Surrogate-model predictions

Formula	Symmetry	System	Theory	Remark	Result
silicon	-	nearest-neighbour pair of Cr at an interstitial site and interstitial Co	estimated HSE06	shallow levels aren't counted	+2/+1 charge-state transition energy above the VBM 0.43 eV
c-In2O3	-	Mg atom occupying an In site beside Lu on the In site	ML-HSE06	shallow levels aren't counted	0/-1 thermodynamic level (from VBM) 0.84 eV
wurtzite AlN	-	single W atom replacing Al next to a single N interstitial	surrogate HSE06	shallow levels aren't counted	thermodynamic +2/+1 level above the valence band 2.13 eV
cubic BN	-	Y in place of one B atom beside substitutional Re on the B sublattice	ML-predicted HSE06	shallow levels aren't counted	location of ε(+1/0) above the valence band edge 3.79 eV
tetragonal SrTiO3	-	silver at a titanium site next to a C_Ti substitution	ML-HSE06	shallow levels aren't counted	-1/-3 level, VBM-referenced 1.38 eV
α-quartz SiO2	-	nearest-neighbour configuration of Al on the Si sublattice and the Lu-on-Si substitution	ML-estimated HSE06	shallow levels aren't counted	transition level above valence band (0/-1) 1.76 eV
HfZrO4	Pc	one O atom in an interstitial position next to B substituting for Hf, an ordered alloy	surrogate HSE06	shallow levels aren't counted	ε(-3/-5) above the valence band maximum 5.48 eV
sapphire (Al2O3)	-	Sn at a site normally held by Al in the first coordination shell of the Sb_Al substitutional defect	estimated HSE06	shallow levels aren't counted	(-1/-3) level measured from the valence band maximum 7.23 eV
β-Ga2O3	-	Fe at a site normally held by Ga and P on the Ga sublattice on neighbouring sites	ML-estimated HSE06	shallow levels aren't counted	transition level for +1/-1 relative to the VBM 4.1 eV
monoclinic HfO2	-	nearest-neighbor pair of titanium substituting for hafnium and a Cd_Hf substitution	ML-estimated HSE06	shallow levels aren't counted	-1/-2 thermodynamic level (from VBM) 1.16 eV
rhombohedral LaAlO3	-	vacancy of Al next to a vacancy of La	estimated HSE06	shallow levels aren't counted	-4/-6 charge-state transition energy above the VBM 1.77 eV
bixbyite Sc2O3	-	Ge at a Sc site next to a Sb atom occupying a Sc site	ML-HSE06	shallow levels aren't counted	thermodynamic charge transition level (+3/+1) from the valence band 3.19 eV
hafnon (HfSiO4)	-	Ga_Hf-V_Hf complex	ML-HSE06	shallow levels aren't counted	ε(0/-1) − E_V 1.32 eV
germanium	-	complex of one P atom in place of a host Ge atom and interstitial Mn at nearest-neighbour separation	estimated HSE06	shallow levels aren't counted	thermodynamic +2/+1 level above the valence band 0.29 eV
zinc-blende SiGe	-	nearest-neighbour pair of substitutional Sb on the Si site and the Bi_Ge substitutional defect, an ordered alloy	estimated HSE06	shallow levels aren't counted	thermodynamic +2/+1 level above the valence band 0.79 eV
bixbyite Y2O3	-	Zn in place of one Y atom beside Na at an Y site	surrogate HSE06	shallow levels aren't counted	-2/-3 ionization level above the VBM 1.81 eV
wurtzite GaN	P63mc	interstitial N next to interstitial vanadium (V, which isn't a vacancy)	ML-HSE06 hybrid DFT	shallow levels aren't counted	trap level E_t − E_v (3+/2+) 0.37 eV
bulk 2H-WS2	-	nearest-neighbor pair of rhenium on the tungsten site and a molybdenum atom occupying a tungsten site	surrogate HSE06	shallow levels aren't counted	0/-1 level relative to the VBM 1.51 eV
4H-SiC	-	nearest-neighbour configuration of Pt on the Si sublattice and As occupying one Si site	ML-predicted HSE06	shallow levels aren't counted	+1/0 level, VBM-referenced 1.02 eV
rutile SnO2	-	lanthanum atom occupying a tin site paired with silicon at an oxygen site	ML-predicted HSE06	shallow levels aren't counted	transition level above valence band (+1/0) 2.73 eV
Si2N2O	Cmc21	N on Si's site next to interstitial Si	ML-estimated HSE06	shallow levels aren't counted	+2/+1 ionization level above the VBM 0.85 eV
diamond (C)	-	Mg_C-N_i pair	ML-estimated HSE06	shallow levels aren't counted	E(-1/-2) − E_VBM 5.07 eV
rock-salt MgO	-	B_Mg-C_Mg complex	ML-HSE06	shallow levels aren't counted	ε(0/-1) above the valence band maximum 5.12 eV
zinc-blende AlAs	F-43m	K_Al-Ti_Al complex	ML-HSE06	shallow levels aren't counted	(0/-1) level measured from the valence band maximum 0.74 eV